We used a machine-learned model to estimate what the named method would give for every value below; these are not calculations or measurements. Some random noise has been added.

With ML-predicted HSE06, the sequential binding energy (energy with which the preformed neutral cluster holds one further neutral interstitial) for a complex of one vacancy and two Sn on adjoining lattice sites in Ge (Fd-3m) with interstitial Pt attached is 3.2 eV.
This section concerns the Au(001)/β-gallia-type Ga2O3(010) junction incorporating 1.0e15 Cl atoms per square centimetre (remark: this method failed a lab check: a work of adhesion's change between two substrates), whose relaxed film-substrate work of separation in ML-predicted r2SCAN+rVV10 is 0.64 J/m2.
Estimated segregation energy (negative when the best interface site is more stable than a site inside the semiconductor) for the Ge-on-Si substitution at the interface between Ir2Si and Si(111) (remark: an idealized interface) (ML-predicted r2SCAN): 0.2 eV.
Estimated film-substrate work of separation (including relaxation, with the impurity remaining on the surface where it is more stable) for Pt(001) on rutile-type IrO2(100) with 8.3 atoms of C per square nanometre where the two meet (remark: not checked against measurements) (ML-predicted r2SCAN): 1.7 J/m².
With the ML-predicted HSE06 functional, the binding energy for hafnon, HfSiO4 with Ru on the Hf sublattice sitting right next to Nb occupying one Si site (remark: all defects neutral) works out to about 5.2 eV.
Our ML-predicted r2SCAN+rVV10 estimate of the film-substrate work of separation (including relaxation, with the impurity remaining on the surface where it is more stable) for the Co(0001)/Y2SiO5(-111) (X2 oxyorthosilicate structure) junction incorporating H at a coverage of 0.50 ML (remark: this method failed a lab check: a work of adhesion's change between two substrates) is 0.8 J/m².
With exchange and correlation described by ML-predicted HSE06, the neutral binding energy (referenced to the two isolated neutral defects, positive if pairing is favoured) for a defect pair in Si with the N interstitial next to substitutional Mg on the Si site is about 1.8 eV.
The ML-predicted r2SCAN+rVV10 result for the interfacial work of separation (both surfaces relaxed, impurity retained by the one that binds it more strongly) of the Ni(111)/PtCoO2(01-12) (delafossite structure) interface after the addition of an amount of S equivalent to 0.15 ML (remark: this method has passed no lab check, and failed one on pairs that react) is 1.64 J/m².
The neutral complex binding energy for substitutional Re on the Ga site as a nearest neighbour of the Ti_i defect in wurtzite GaN, according to ML-predicted HSE06, is about 1.48 eV.
The ML-predicted r2SCAN number for the segregation energy (dopant energy at the best interface site minus that inside the semiconductor) of an extra Mn atom between lattice sites at the boundary between Si(110) and a film of Na (bcc) (remark: an idealized interface) is -1.7 eV.
The table lists the ML-predicted r2SCAN interface segregation energy (lowest-energy interface site minus semiconductor bulk site) for the Pd_i defect in the interfacial region of ScNi2Ga/Si(111) (remark: an idealized interface) as -2.3 eV.
The ML-predicted HSE06 pair binding energy (neutral charge states, negative if unbound) for the nearest-neighbour configuration of the O_S substitutional defect and the La_W substitutional defect in monolayer WS2 is 1.1 eV.
